Surrogate-model predictions

Ti8Se3(20-1)/Pt2Si(101) interface by ML-estimated r2SCAN+rVV10 => work per unit area to separate the interface into two free surfaces 4.3 J/m²
TmAu(111)/ZrSiS(001) interface by ML-estimated r2SCAN+rVV10 => work per unit area to separate the interface into two free surfaces 1.6 J/m²
P4/mbm YB4(001) on R-3m BaTiF6(01-12) by ML-estimated r2SCAN+rVV10 (remark: this method failed a lab check: work of separation) => work per unit area to separate the interface into two free surfaces 1.4 J/m²
TmAu(111)/AgScO2(0001) interface by ML-estimated r2SCAN+rVV10 (remark: this method failed a lab check: work of separation) => work per unit area to separate the interface into two free surfaces 3.5 J/m²
Co2AlSi2(11-20)/TaSi2(10-10) interface by ML-estimated r2SCAN+rVV10 => work per unit area to separate the interface into two free surfaces 3.4 J/m²
ZnSiAs2(110)/CuInS2(110) interface by ML-estimated r2SCAN+rVV10 => work per unit area to separate the interface into two free surfaces 1.5 J/m²
Mg(10-10)/TlInSe2(100) interface by ML-estimated r2SCAN+rVV10 (remark: this method failed a lab check: work of separation) => work per unit area to separate the interface into two free surfaces 0.7 J/m²
tetragonal MoO2(101)/Au2O3(010) interface by ML-estimated r2SCAN+rVV10 (remark: this method failed a lab check: work of separation) => work per unit area to separate the interface into two free surfaces 2.5 J/m²
HoTl(110)/Au(111) interface by ML-estimated r2SCAN+rVV10 => work per unit area to separate the interface into two free surfaces 2.5 J/m²
ZrSiSe(001)/Yb(100) interface by ML-estimated r2SCAN+rVV10 => work per unit area to separate the interface into two free surfaces 1.8 J/m²
WN(10-10)/orthorhombic SrZrO3(001) interface by ML-estimated r2SCAN+rVV10 (remark: this method failed a lab check: work of separation) => work per unit area to separate the interface into two free surfaces 1.4 J/m²
V3B4(110)/BaZrO3(100) interface by ML-estimated r2SCAN+rVV10 (remark: this method failed a lab check: work of separation) => work per unit area to separate the interface into two free surfaces 2.4 J/m²
monoclinic HfZrO4(001) [ferroelectric hafnia (100)]/LiOH(001) interface by ML-estimated r2SCAN+rVV10 => work per unit area to separate the interface into two free surfaces 0.9 J/m²
Zr3GeO8(001)/MgCN2(01-12) interface by ML-estimated r2SCAN+rVV10 => work per unit area to separate the interface into two free surfaces 0.8 J/m²
Os(10-11)/Mo3Al2C(100) interface by ML-estimated r2SCAN+rVV10 => work per unit area to separate the interface into two free surfaces 5.3 J/m²
BaHI(001)/TeO3(10-11) interface by ML-estimated r2SCAN+rVV10 => work per unit area to separate the interface into two free surfaces 0.7 J/m²
bcc W(110)/GaSb(110) interface by ML-estimated r2SCAN+rVV10 (remark: this method failed a lab check: work of separation) => work per unit area to separate the interface into two free surfaces 2.6 J/m²
interface between TiN(001) and MoB2(01−12) by ML-estimated r2SCAN+rVV10 (remark: this method has passed no lab check, and failed one on pairs that react) => reversible work per unit area to separate the interface into two free surfaces 2.1 J/m²
interface between Al3Sc(111) and BeO(10−10) by ML-estimated r2SCAN+rVV10 (remark: this method failed a lab check: a work of adhesion's change between two substrates) => reversible work per unit area to separate the interface into two free surfaces 0.6 J/m²
W5Si3(110)/InI(010) interface by ML-estimated r2SCAN+rVV10 (remark: this method failed a lab check: work of separation) => work per unit area to separate the interface into two free surfaces 1.2 J/m²
Ru7B3(0001)/SrMoO4(001) interface by ML-estimated r2SCAN+rVV10 (remark: this method failed a lab check: work of separation) => work per unit area to separate the interface into two free surfaces 1.4 J/m²
HfSi2(010)/La3TaO7(001) interface by ML-estimated r2SCAN+rVV10 (remark: this method failed a lab check: work of separation) => work per unit area to separate the interface into two free surfaces 2.4 J/m²
Sb2Te(0001)/Hf(0001) interface by ML-estimated r2SCAN+rVV10 => work per unit area to separate the interface into two free surfaces 1.9 J/m²
Cr3C2(101)/Au(110) interface by ML-estimated r2SCAN+rVV10 => work per unit area to separate the interface into two free surfaces 3 J/m²